These calculated values have been blurred a little, so none is exact.

We report the approximate HSE06 E_CBM - E(0/+) for substitutional Y on the Zr site (YZr) in ZrSiO4 (I4_1/amd) as 6.48 eV.
The entry for C on a lattice site paired with N on a lattice site (CSi–NSi) in diamond cubic Si (Fd-3m) records the approximate HSE06 E_CBM - E(−/0) as about 0.46 eV.
With approximate HSE06, the E_CBM - E(7−/5−) for substitutional C on the Al site paired with a missing Al atom (CAl–VAl) in sapphire (Al2O3) (remark: C_Al–v_Al(-5) may not be converged; the host may rearrange around C_Al–v_Al(-7); C_Al–v_Al(-7) may not be converged) is about 0.68 eV.
Approximate HSE06 E_CBM - E(+/2+) for substitutional Ca on the Al site paired with a H interstitial (Ca_Al–H_i) in alpha-Al2O3 (R-3c): about 7.64 eV.
Next is Sn on Ga's site next to interstitial O in beta-Ga2O3 (C2/m) (remark: Sn_Ga–O_i(+1) is lower with its parts further apart), where approximate HSE06 puts the E_CBM - E(−/+) at 1.33 eV.
If you need the E_CBM - E(−/0) for Be on C's site next to interstitial H in C (Fd-3m), approximate HSE06 gives about 4.4 eV.
In the approximate HSE06 description of Ga on Zr's site next to Hf on Zr's site in monoclinic ZrO2 (P21/c) (remark: the host may rearrange around Ga_Zr–Hf_Zr(+1); the host may rearrange around Ga_Zr–Hf_Zr(+2)), the E_CBM - E(+/2+) is about 5.52 eV.
Our approximate HSE06 estimate of the E_CBM - E(−/0) for N on O's site next to Ta on Hf's site in HfZrO4 (Pc, an ordered alloy) is 1.18 eV.
Modelling N on the B site paired with a missing B atom (NB–VB) in hexagonal BN (remark: N_B–v_B(+2) may not be converged) with approximate HSE06, one finds that the E_CBM - E(+/2+) is about 4.56 eV.
Within the approximate HSE06 approximation, the E_CBM - E(−/0) for a calcium divacancy (VCa–VCa) in CaF2 (Fm-3m) (remark: the host may rearrange around v_Ca–v_Ca(0); the host may rearrange around v_Ca–v_Ca(-1)) takes the value 7.80 eV.
The approximate HSE06 result for the E_CBM - E(0/+) of substitutional La on the Zr site paired with a missing O atom (LaZr–VO) in ZrHfO4 (Pc, ordered alloy phase) is 1.76 eV.
Evaluating the E_CBM - E(2+/3+) for substitutional N on the O site paired with a missing Al atom (NO–VAl) in theta-Al2O3 (remark: N_O–v_Al(+2) can rearrange into a lower defect; N_O–v_Al can rearrange into a lower defect) with approximate HSE06 gives about 5.3 eV.
Going by approximate HSE06, the E_CBM - E(0/2+) for substitutional Ti on the Si site paired with a native C interstitial (Ti_Si–C_i) in 4H-SiC should be about 2.37 eV.
As for substitutional Ga on the Si site paired with Si on the C site (GaSi–SiC) in 4H-SiC (remark: Ga_Si–Si_C(+5) can rearrange into a lower defect; Ga_Si–Si_C(+5) may not be converged; Ga_Si–Si_C(+1) can rearrange into a lower defect; Ga_Si–Si_C can rearrange into a lower defect), the E_CBM - E(+/5+) with approximate HSE06 comes out at 3.43 eV.
We report the approximate HSE06 E_CBM - E(4+/6+) for N on O's site next to Y on Zr's site in HfZrO4 (Pc, an ordered alloy) (remark: the host may rearrange around N_O–Y_Zr(+6); N_O–Y_Zr(+6) may not be converged; the host may rearrange around N_O–Y_Zr(+4); N_O–Y_Zr(+4) may not be converged) as 5.09 eV.
Method: approximate HSE06; property: E_CBM - E(2−/−); structure: substitutional F on the O site paired with a missing Al atom (FO–VAl) in theta-Al2O3 (C2/m); value: about 5.07 eV.
